A fitted model's guesses (not simulated directly).

With ML-DFT (r2SCAN), we obtain for Al6V3Pd3Ru3W5 (space group Cm) a T_vis of a 10 nm film of 16 %.

With ML-DFT (r2SCAN), we obtain for cubic Pd7 Si6 Y4 (space group Im-3m) a T_vis of a 10 nm film of 32 %.

With ML-DFT (r2SCAN), we obtain for monoclinic Mg12 Pt1 Sb6 (space group P2/m) a T_vis of a 10 nm film of 30 %.

Calculations on rhombohedral Ca1 Ni3 Zn8 (space group R3m) with ML-DFT (r2SCAN) yield a T_vis of a 10 nm film of 24 %.